monoclinic Ag2GeHgS4 (Pc); ML-r²SCAN+rVV10 (remark: without LO-TO splitting); highest zone-center phonon frequency: 386 cm-1